Calculated results with some random noise added

α-aluminum oxide, hydrogen–hafnium defect pair (Hᵢ–Hf(Al)); approximate HSE06; binding energy Eb (positive means attraction) for (Hf(Al)-Hᵢ)²⁻ formed from Hf(Al)⁻ + Hᵢ⁻: 0.88 eV